Surrogate-model predictions

With ML-r²SCAN+rVV10, we obtain for Fm-3m DyH2(111) on Fddd RuGa2(001) (remark: this method failed a lab check: work of separation) an ideal work of separation of 2.22 J/m².